Estimates, from a fitted model

Each compound, then its ML-estimated bulk modulus [GPa]
MoF$_2$: 57
Ir0.37Re0.63: 368
chromium selenide bromide: 19.3
Cu$_{0.2}$Mn$_{0.8}$I: 22.0
Te3HgSb3IBr3: 21.1
BTa$_{0.01}$W$_{0.99}$: 373
Nd$_2$Er$_2$Al$_2$O$_9$: 154
NiB$_2$C$_2$: 216
PbNb$_{0.06}$Te$_{0.94}$ (#225): 40.4
Mn$_2$S: 86
Ba$_{0.765}$As$_{12}$P$_{0.085}$Ir$_4$: 137
Ba$_4$HCl$_7$: 32.2
Rb3Ba3SnF13: 37.5
Mg$_{0.99}$Cu$_{0.01}$CO$_3$: 112
Ag$_{1.2}$Na$_{0.8}$MgC$_2$O$_6$: 79
potassium hexachlororuthenate(IV): 16.9
Ni2Mo3C0.18N0.82: 341
Cs$_2$Ba$_2$Sm$_3$NbO$_{10}$: 79
Nb$_{0.64}$Mo$_{0.36}$C$_2$: 297
CrSeCl: 22.6
Rh3Br: 111
GaH: 23.9
K$_3$Zr$_2$Ti$_2$Bi$_3$Se$_{14}$: 28.3
SiGe$_2$W$_5$: 270
Nb$_4$Ru$_2$O$_{13}$ (#2): 198
Ba2Ta2O7: 106
CuAuO$_2$ (#123): 91
Hf0.97Mn0.03S2 (P-3m1): 38.9
Nb3Fe3SiPb3O20: 157
KTaSe$_2$: 69
CuGe$_2$As$_3$: 74
AuPd$_2$: 184